# Learned estimates of DFT results (not simulated directly)

crystal & space group & method & result \\
\hline
YZn3 & Pmmn & ML-r2SCAN & mean imaginary dielectric constant ε₂ due to interband transitions at wavelengths of 800 to 2500 nm 36.4 \\
CrGe₄W & P4/mmm & ML-r2SCAN & mean imaginary dielectric constant ε₂ due to interband transitions at wavelengths of 800 to 2500 nm 17.1 \\
MgNi7I2O2F14 & P213 & ML-r2SCAN+U & elastic anisotropy (universal index) 0.143 \\
Al₄Au₃Sc₂Sn & P4̄m2 & ML-r2SCAN & reflectance at 450 nm 54.1 % \\